Task: estimate the ML-r2SCAN with HSE06's shift result for non-crystalline Zr-Nb-O (cation ratio Zr:Nb = 59:41) (remark: a learned potential made the glass; this method failed a lab check).
Answer: estimated optical band gap (Tauc) 4.3 eV

Task: estimate the ML-r2SCAN with HSE06's shift result for amorphous Ba46Hf42Fe6Si6 oxide (remark: a learned potential made the glass; this method failed a lab check).
Answer: estimated optical band gap (Tauc) 5.0 eV

Q: What does ML-r2SCAN with HSE06's shift give for non-crystalline silicon-tellurium-sulfur (64 at.% Si, 19 at.% Te and 17 at.% S) (remark: a learned potential made the glass; this method failed a lab check)?
A: The estimated optical band gap (Tauc) is 1.3 eV.

Task: estimate the ML-r2SCAN with HSE06's shift result for amorphous Si59B20Ca17Na4 oxide (remark: a learned potential made the glass; this method failed a lab check).
Answer: estimated optical band gap (Tauc) 6.9 eV

Q: What does ML-r2SCAN with HSE06's shift give for non-crystalline silver-antimony-tellurium-selenium (33 at.% Ag, 3 at.% Sb, 42 at.% Te and 22 at.% Se) (remark: a learned potential made the glass; this method failed a lab check)?
A: The estimated optical band gap (Tauc) is 0.5 eV.

Task: estimate the ML-r2SCAN with HSE06's shift result for amorphous Si63Sr17Ge11Mg9 oxide (remark: a learned potential made the glass; this method failed a lab check).
Answer: estimated optical band gap (Tauc) 5.8 eV

Task: estimate the ML-r2SCAN with HSE06's shift result for non-crystalline germanium-silicon-tellurium (30 at.% Ge, 27 at.% Si and 43 at.% Te) (remark: a learned potential made the glass; this method failed a lab check).
Answer: estimated optical band gap (Tauc) 0.7 eV

Task: estimate the ML-r2SCAN with HSE06's shift result for non-crystalline Al23.8Si10.1Y6.5O47.7N11.9 (remark: a learned potential made the glass; this method failed a lab check).
Answer: estimated optical band gap (Tauc) 5.1 eV

Q: What does ML-r2SCAN with HSE06's shift give for non-crystalline Si21.1Ca12.4Mg12.4O28.7N25.5 (remark: a learned potential made the glass; this method failed a lab check)?
A: The estimated optical band gap (Tauc) is 4.6 eV.

Q: What does ML-r2SCAN with HSE06's shift give for non-crystalline boron-tellurium-selenium (46 at.% B, 3 at.% Te and 51 at.% Se) (remark: a learned potential made the glass; this method failed a lab check)?
A: The estimated optical band gap (Tauc) is 2.5 eV.

Task: estimate the ML-r2SCAN with HSE06's shift result for non-crystalline Hf-La-Zr-O (cation ratio Hf:La:Zr = 46:32:22) (remark: a learned potential made the glass; this method failed a lab check).
Answer: estimated optical band gap (Tauc) 5.3 eV

Q: What does ML-r2SCAN with HSE06's shift give for non-crystalline Si27.3Mg12.3O47.8N12.7 (remark: a learned potential made the glass; this method failed a lab check)?
A: The estimated optical band gap (Tauc) is 5.6 eV.